At the ML-r2SCAN+rVV10 with HSE06 band edges level, rhombohedral B13C2(01-15) deposited on hexagonal InN(0001)A (remark: this method failed a lab check) shows an electron Schottky barrier of -0.60 eV.
At the ML-r2SCAN+rVV10 with HSE06 band edges level, rhombohedral MoB2(10-14) deposited on SiO2(001) (P4_12_12) (remark: this method failed a lab check) shows an electron Schottky barrier of 3.40 eV.
According to ML-r2SCAN+rVV10 with HSE06 band edges, tetragonal ZrH2(101) deposited on rock-salt NiO(100) (remark: this method failed a lab check) has an electron Schottky barrier of 2.36 eV.
According to ML-r2SCAN+rVV10 with HSE06 band edges, P6/mmm YSi2(10-10) on Pca21 ZrO2(110), fit 3 (remark: this method failed a lab check) has an electron Schottky barrier of 1.34 eV.